Estimates for ideal, clean interfaces

Calculations on Pt(111) on top of LaOBr(001) with ML-predicted r2SCAN+rVV10 (remark: this method failed a lab check: a work of adhesion's change between two substrates) yield an interfacial cleavage energy of 0.55 J/m².

With ML-predicted r2SCAN+rVV10, we obtain for Ba(110) on Y2Si2O7(110) (thortveitite structure) (remark: this method failed a lab check: a work of adhesion's change between two substrates) an interfacial cleavage energy of 0.81 J/m².